Machine-learning estimates for materials that may not exist.

## NaBr(100)/Bi2GeTe4(0001) heterostructure
ML-r²SCAN+rVV10 with HSE06 band edges results
conduction band offset of NaBr with respect to Bi2GeTe4: 3.21 eV